## amorphous Ti56C22Ca22 oxide
ML-r²SCAN+rVV10 results
remark: a learned potential made the glass
Young's modulus: 86 GPa

## amorphous Al40Si30Y30 oxynitride with 49% N
ML-r²SCAN+rVV10 results
remark: a learned potential made the glass
Young's modulus: 148 GPa

## amorphous Co75W13P9Hf3
ML-r²SCAN results
remark: a learned potential made the glass; the modulus is about 15% above a fully relaxed glass's
Young's modulus: 173 GPa

## a-Ti$_{19.8}$Ta$_{8.3}$Al$_{3.3}$Ba$_{1.7}$O$_{66.9}$
ML-r²SCAN+rVV10 results
remark: a learned potential made the glass
Young's modulus: 107 GPa

## a-Zr$_{21.1}$Y$_{10.7}$Ta$_{2.8}$O$_{65.3}$
ML-r²SCAN+rVV10 results
remark: a learned potential made the glass
Young's modulus: 130 GPa

## amorphous La70N25In5 oxide
ML-r²SCAN+rVV10 results
remark: a learned potential made the glass
Young's modulus: 73 GPa

## WIrAu metallic glass (atomic ratio W:Ir:Au = 54:31:15)
ML-r²SCAN results
remark: a learned potential made the glass; the modulus is about 15% above a fully relaxed glass's
Young's modulus: 186 GPa

## a-Y–La–O–N (28.1 at.% Y, 15.2 at.% La, 40.3 at.% O and 16.4 at.% N)
ML-r²SCAN+rVV10 results
remark: a learned potential made the glass
Young's modulus: 87 GPa

## FeCoB metallic glass (atomic ratio Fe:Co:B = 48:32:20)
ML-r²SCAN results
remark: a learned potential made the glass; the modulus is about 15% above a fully relaxed glass's
Young's modulus: 179 GPa

## a-Si–B–O–N (31.3 at.% Si, 7.3 at.% B, 36.8 at.% O and 24.5 at.% N)
ML-r²SCAN+rVV10 results
remark: a learned potential made the glass
Young's modulus: 119 GPa

## a-Ge:H (96 at.% Ge and 4 at.% H, density 3.355 g/cm³)
ML-r²SCAN+rVV10 results
remark: a learned potential made the glass
Young's modulus: 168 GPa

## amorphous La47Hf39Si9Ge5 oxide
ML-r²SCAN+rVV10 results
remark: a learned potential made the glass
Young's modulus: 98 GPa

## a-AlSi (atomic ratio Al:Si = 5:95, density 2.368 g/cm³)
ML-r²SCAN+rVV10 results
remark: a learned potential made the glass
Young's modulus: 118 GPa

## a-Si–Y–P–O–N (15.9 at.% Si, 13.2 at.% Y, 9.7 at.% P, 31.8 at.% O and 29.4 at.% N)
ML-r²SCAN+rVV10 results
remark: a learned potential made the glass
Young's modulus: 126 GPa

## amorphous Zr75La17Ta8 oxide
ML-r²SCAN+rVV10 results
remark: a learned potential made the glass
Young's modulus: 123 GPa

## a-InSe (atomic ratio In:Se = 4:96)
ML-r²SCAN+rVV10 results
remark: a learned potential made the glass
Young's modulus: 13 GPa

## a-SiOH (atomic ratio Si:O:H = 9:51:40, density 1.668 g/cm³)
ML-r²SCAN+rVV10 results
remark: a learned potential made the glass
Young's modulus: 38 GPa

## amorphous Te81Mo19 oxide
ML-r²SCAN+rVV10 results
remark: a learned potential made the glass
Young's modulus: 47 GPa

## amorphous Si79Al21 oxynitride with 46% N
ML-r²SCAN+rVV10 results
remark: a learned potential made the glass
Young's modulus: 163 GPa

## amorphous Si90Cu10 oxide
ML-r²SCAN+rVV10 results
remark: a learned potential made the glass
Young's modulus: 66 GPa

## LaGe metallic glass (atomic ratio La:Ge = 77:23)
ML-r²SCAN+rVV10 results
remark: a learned potential made the glass
Young's modulus: 35 GPa

## amorphous Pb78Mo22 oxide
ML-r²SCAN+rVV10 results
remark: a learned potential made the glass
Young's modulus: 30 GPa

## a-Sn$_{21.5}$Ge$_{7.5}$Al$_{5.1}$O$_{65.8}$
ML-r²SCAN+rVV10 results
remark: a learned potential made the glass
Young's modulus: 120 GPa

## a-Te$_{20.3}$Nb$_{7.7}$Ge$_{2.9}$Al$_{1.3}$O$_{67.7}$
ML-r²SCAN+rVV10 results
remark: a learned potential made the glass
Young's modulus: 54 GPa

## amorphous Na59Sr21Al20 oxynitride with 50% N
ML-r²SCAN+rVV10 results
remark: a learned potential made the glass
Young's modulus: 48 GPa

## a-Al–Ba–Zr–O–N (25.2 at.% Al, 9.7 at.% Ba, 7.1 at.% Zr, 50.4 at.% O and 7.5 at.% N)
ML-r²SCAN+rVV10 results
remark: a learned potential made the glass
Young's modulus: 94 GPa

## a-La$_{15.8}$Hf$_{12.4}$Al$_{9.4}$O$_{62.5}$
ML-r²SCAN+rVV10 results
remark: a learned potential made the glass
Young's modulus: 106 GPa

## a-SbTeSe (atomic ratio Sb:Te:Se = 14:66:20)
ML-r²SCAN+rVV10 results
remark: a learned potential made the glass
Young's modulus: 19 GPa

## amorphous W58Ca17Zr16B9 oxide
ML-r²SCAN+rVV10 results
remark: a learned potential made the glass
Young's modulus: 45 GPa

## amorphous Sb25Ge15As17Te43
ML-r²SCAN+rVV10 results
remark: a learned potential made the glass
Young's modulus: 24 GPa

## a-In$_{19.4}$Sn$_{7.8}$Zr$_{5.6}$Al$_{4.5}$O$_{62.7}$
ML-r²SCAN+rVV10 results
remark: a learned potential made the glass
Young's modulus: 118 GPa

## a-SnMgS (atomic ratio Sn:Mg:S = 26:15:59)
ML-r²SCAN+rVV10 results
remark: a learned potential made the glass
Young's modulus: 38 GPa